Sc<sub>2</sub>AlN<sub>3</sub> (Cmc2<sub>1</sub>, #36); an ML model of a calculation of effective masses (r²SCAN on HSE06's structure, without spin-orbit coupling); average hole effective mass: 1.12 m_e
PbSr<sub>4</sub>S<sub>5</sub> (Immm, #71); ML-r²SCAN+rVV10; hole effective mass m<sub>p</sub>*: 0.70 m_e
Na<sub>3</sub>Ge<sub>2</sub>SbSe<sub>5</sub>S (I-43m, #217); ML-DFT-r2SCAN; hole effective mass m<sub>p</sub>*: 1.22 m_e
C9H11NO5 (P21); ML-r²SCAN+rVV10; hole effective mass m<sub>p</sub>*: 9.6 m_e
Cu<sub>2</sub>CdGeO<sub>2</sub>S<sub>2</sub> (C2, #5); ML-HSE06 with spin-orbit coupling where it matters, averaged at 300 K, over all directions; average effective mass of holes with the HSE06 hybrid functional: 1.33 m_e
YZn<sub>2</sub>Pd<sub>2</sub>O<sub>6</sub> (P-1, #2); ML-DFT-r2SCAN; hole effective mass m<sub>p</sub>*: 3.5 m_e
SrV3O8 (C2/m); ML-r²SCAN+U; hole effective mass m<sub>p</sub>*: 6.8 m_e
Cs<sub>2</sub>HgSiTe<sub>4</sub> (C2, #5); ML-r²SCAN+rVV10; hole effective mass m<sub>p</sub>*: 1.09 m_e